Estimates from a network trained on simulations (not first-principles results).

FeGe on F-terminated diamond(001) / ML-r²SCAN / interface energy: -2.47 J/m2
TiOs/c-BN(001) stack / ML-r²SCAN / interface energy: 3.69 J/m2
TaIr on AlSb(110) / ML-r²SCAN / interface energy: 0.84 J/m2
Pd2As on InP(110) / ML-r²SCAN / interface energy: 0.36 J/m2
TiSi on ZnS(110) / ML-r²SCAN / interface energy: 0.36 J/m2
Ca/c-BN(001) stack / ML-r²SCAN / interface energy: 2.36 J/m2
MgPd/GaN(0001) stack / ML-r²SCAN / interface energy: 1.51 J/m2
Cr/Si(111) stack, with Ge segregation / ML-r²SCAN / interface energy: 0.82 J/m2
ScIn₃/GaN(0001) stack / ML-r²SCAN / interface energy: 0.41 J/m2
ScSi/InGaP₂(110) stack / ML-r²SCAN / interface energy: -0.29 J/m2
Pt₃Te₄/InAlAs₂(110) stack / ML-r²SCAN / interface energy: 0.46 J/m2
Y2C on CdTe(001) / ML-r²SCAN / interface energy: -1.09 J/m2
NiB/CdSe(0001) stack / ML-r²SCAN / interface energy: 1.07 J/m2
Ho on ZnSe(110) / ML-r²SCAN / interface energy: -3.62 J/m2
Nb₃In/InGaP₂(001) stack / ML-r²SCAN / interface energy: -0.13 J/m2
TiAl/SiGe(100) stack / ML-r²SCAN / interface energy: 0.41 J/m2
ScPt₃/Si(100) stack, with Al segregation / ML-r²SCAN / interface energy: -0.19 J/m2
Nb2Se3 on AlGaN2(0001) / ML-r²SCAN / interface energy: 1.40 J/m2
TiNi₂Ga/AlN(101̄0) stack / ML-r²SCAN / interface energy: 1.93 J/m2
ZrGa/InGaP₂(001) stack / ML-r²SCAN / interface energy: -0.36 J/m2
TiC/Si(110) stack / ML-r²SCAN / interface energy: 0.69 J/m2
LaSi on c-BN(110) / ML-r²SCAN / interface energy: 2.81 J/m2
Cr₃Ge/CdSe(0001̄) stack / ML-r²SCAN / interface energy: 1.40 J/m2
Nb₃Pb/Ge(110) stack / ML-r²SCAN / interface energy: 0.40 J/m2
Sc on CdSe(000-1) / ML-r²SCAN / interface energy: -2.41 J/m2
VNi₂/SiGe(110) stack / ML-r²SCAN / interface energy: 0.19 J/m2
Rh₃Se₈/ZnTe(001) stack / ML-r²SCAN / interface energy: 0.60 J/m2
LaTe/Si(100) stack / ML-r²SCAN / interface energy: 0.73 J/m2
VAu₂/GaSb(110) stack / ML-r²SCAN / interface energy: 0.57 J/m2
Ni2In on ZnTe(001) / ML-r²SCAN / interface energy: 0.42 J/m2
ScCo₂/AlGaN₂(101̄0) stack / ML-r²SCAN / interface energy: 0.72 J/m2
Pt/GaP(100) stack / ML-r²SCAN / interface energy: -0.78 J/m2